Properties predicted by machine learning for real and hypothetical materials (not simulated directly):

Within ML-DFT-r2SCAN, ordered YMg0.5Zn1.5 (#194) is found to have a real part ε1 of the complex permittivity for 633 nm light of -6.6.
Nb4AgZn (Cmmm) was studied in ML-DFT-r2SCAN, where its real part ε1 of the complex permittivity for 633 nm light equals -4.4.
Pd2TiW (#225) was studied in ML-DFT-r2SCAN, where its real part ε1 of the complex permittivity for 633 nm light equals -6.9.
Ga2Rh2Sr (#70) was studied in ML-DFT-r2SCAN, where its real part ε1 of the complex permittivity for 633 nm light equals -0.9.